# Machine-learning estimates for known or invented materials

* Ba₂MnYO₅ [Cmc2₁, orthorhombic]: ML-r2SCAN+rVV10 mean electron effective mass 4.4 m_e
* Cs₂HgSb₄S₈ [Cc, monoclinic]: ML-r²SCAN mean electron effective mass 1.08 m_e
* Th5N4H8 [R-3m]: ML-r²SCAN mean electron effective mass 1.31 m_e
* C₆H₄NIO [P2₁/c, monoclinic]: ML-r2SCAN+rVV10 mean electron effective mass 4.6 m_e
* Rb2YSc3Te4As6Se12 [P21/m]: ML-r2SCAN+rVV10 mean electron effective mass 0.37 m_e
* InBrCl₂ [Cccm, orthorhombic]: ML-r2SCAN+rVV10 mean electron effective mass 0.48 m_e
* Rb₅Ho₆Cr₂Ag₉Te₁₉ [P6₁, hexagonal]: ML-r2SCAN+rVV10 mean electron effective mass 2.9 m_e
* C₁₉H₁₃Cl₂IO₂S [P1̄, triclinic]: ML-r2SCAN+rVV10 mean electron effective mass 7.1 m_e
* K₂BaO₂ [C2/m, monoclinic]: ML-r2SCAN+rVV10 mean electron effective mass 0.49 m_e
* La₇SbO₁₂ [R3̄, rhombohedral]: ML-r2SCAN+rVV10 mean electron effective mass 2.43 m_e
* C₁₅H₁₆Br₂Ru₂Pd [Pnma, orthorhombic]: ML-r2SCAN+rVV10 mean electron effective mass 4.9 m_e
* C₁₈H₁₈AuLa₆NaO₂Te₆ [P1̄, triclinic]: ML-r2SCAN+rVV10 mean electron effective mass 1.83 m_e